Update: Nd2MoO6 ML-estimated bulk modulus is 124 GPa.

Update: Ta0.8W0.2 (space group Im-3m, No. 229) ML-estimated bulk modulus is 196 GPa.

Update: MgP2Ge ML-estimated bulk modulus is 68 GPa.

Update: Fe2.925Ca0.081Mg0.069Al1.9Si2.8Ge0.2O12 ML-estimated bulk modulus is 179 GPa.

Update: holmium(III) selenide ML-estimated bulk modulus is 74 GPa.

Update: BeFeSi ML-estimated bulk modulus is 153 GPa.

Update: Nd2Mn3Ru3O12 ML-estimated bulk modulus is 129 GPa.

Update: Ga15Ge ML-estimated bulk modulus is 60 GPa.